Approximate values from a learned model (not simulated directly).

According to ML-DFT (r2SCAN), the (211) facet of cubic BaZr3O4F6 [Fm-3m, No. 225] (from the bulk band edges) has a VBM depth below vacuum of 7.41 eV.
At the ML-hybrid DFT (HSE06) level, the (10-14) facet of rhombohedral CaMn(SiO3)2 [R-3, No. 148] (from the bulk band edges) shows a VBM depth below vacuum of 6.52 eV.